Calculated results with some random noise added

Formula	Symmetry	System	Method	Remark	Result
monoclinic HfO2	P21/c	C_O-In_Hf complex	approximate HSE06	the host may rearrange around C_O–In_Hf(+5)	location of ε(+5/+3) above the valence band edge 2.01 eV
SiC	F-43m	tin migration by the interstitial mechanism, 3C, charge +4	approximate HSE06	-	migration barrier (in all three dimensions) 5.26 eV
α-Al2O3	-	Ti_Al substitutional defect paired with C at a site normally held by Al at nearest-neighbour distance	approximate HSE06	C_Al–Ti_Al(0) has rearranged away from the named sites; C_Al–Ti_Al(-1) has rearranged away from the named sites	energy of the 0/-1 transition below the conduction band bottom 3.06 eV
monoclinic ZrO2	-	Y on the Zr site beside F in place of one O atom	approximate HSE06	-	binding energy evaluated at mid-gap 0.46 eV
beta-Ga2O3	C2/m	nearest-neighbor pair of Ge substituting for Ga and Cl replacing an O atom	approximate HSE06	-	binding energy with the Fermi level at mid-gap -0.78 eV
silicon	-	complex of the Pt_Si substitutional defect and the F_i defect at nearest-neighbour separation	approximate HSE06	-	charge-neutral pair binding energy 1.05 eV
Hf0.5Zr0.5O2 in hafnia's polar orthorhombic form, with Hf and Zr in alternate (001) planes	-	Al_Zr substitutional defect as a nearest neighbour of the Al-on-Zr substitution	approximate HSE06	the host may rearrange around Al_Zr–Al_Zr(0)	binding energy in the neutral charge state 1.68 eV
α-GaN	-	complex of Cd at a Ga site and Si in place of one Ga atom	approximate HSE06	-	E_B (neutral) 3.38 eV